Output of a DFT surrogate for materials that may not exist (not first-principles results).

As2PNO8 (P-1) by ML-r²SCAN+rVV10 → formation energy -1.4 eV/atom
amorphous 38.7GeO2·28.7HfO2·22.1SiO2·10.5La2O3 by ML-r²SCAN+rVV10 (remark: a learned potential made the glass) → formation energy -2.9 eV/atom
P6/mmm LaCu2(0001) on R-3m B6O(0001) by ML-r²SCAN+rVV10 with HSE06 band edges (remark: this method failed a lab check) → electron barrier 0.2 eV
AlBiO3 (Pnma, no. 62) by ML-HSE06, on the structure from r²SCAN → electronic permittivity in HSE06 5.5